Surrogate-model predictions

Formula & Space group & Case & Method & Result \\
\hline
CuAu-I ordered InGaAs2 & P-4m2 & Mg on Ga's site next to Sc on In's site, an ordered alloy & estimated DFT-HSE06 & pair binding energy (Mg$_{\mathrm{Ga}}$[1−] + Sc$_{\mathrm{In}}$[0] -> (Mg$_{\mathrm{Ga}}$-Sc$_{\mathrm{In}}$)[1−], positive means attraction) -0.02 eV \\
h-BN & P6$_3$/mmc & (Ga$_{\mathrm{B}}$–Cu$_{\mathrm{i}}$) defect complex & surrogate DFT-HSE06 & pair binding energy (neutral pair from neutral constituents, positive means attraction) 1.67 eV \\
bixbyite Y$_2$O$_3$ & - & (Sn$_{\mathrm{Y}}$–Va$_{\mathrm{O}}$) defect complex & surrogate DFT-HSE06 & pair binding energy (Sn$_{\mathrm{Y}}$[1−] + Va$_{\mathrm{O}}$[1−] -> (Sn$_{\mathrm{Y}}$-Va$_{\mathrm{O}}$)[2−], positive means attraction) 1.7 eV \\
quartz (SiO$_2$) & P3$_2$21 & (Cu$_{\mathrm{Si}}$–Na$_{\mathrm{Si}}$) defect complex & ML-estimated DFT-HSE06 & pair binding energy (Cu$_{\mathrm{Si}}$[0] + Na$_{\mathrm{Si}}$[0] -> (Cu$_{\mathrm{Si}}$-Na$_{\mathrm{Si}}$)[0], positive means attraction) 3.26 eV \\